Machine-learning estimates, not calculations

m-zirconium dioxide, In<sub>Zr</sub>–P<sub>O</sub> pair
functional: surrogate HSE06
E<sub>bind</sub> for In<sub>Zr</sub><sup>-</sup> + P<sub>O</sub><sup>7+</sup> -> (In<sub>Zr</sub>–P<sub>O</sub>)<sup>6+</sup> (positive = bound): 1.9 eV

monoclinic hafnia in P2<sub>1</sub>/c, B<sub>Hf</sub>–Li<sub>i</sub> pair
functional: surrogate HSE06
E<sub>bind</sub> for B<sub>Hf</sub><sup>2-</sup> + Li<sub>i</sub><sup>0</sup> -> (B<sub>Hf</sub>–Li<sub>i</sub>)<sup>2-</sup> (positive = bound): 2.21 eV